A fitted model's guesses for known or invented materials (not first-principles results).

amorphous Ga51Mg24Sc25 oxide was studied in ML-r²SCAN (remark: a learned potential made the glass), where its estimated band gap Eg including band-tail states equals 3.5 eV.
Within ML-HSE, amorphous Al-La-Ge-Ti-O (cation ratio Al:La:Ge:Ti = 71:12:11:6) (remark: a learned potential made the glass) is found to have an estimated band gap Eg including band-tail states of 4.9 eV.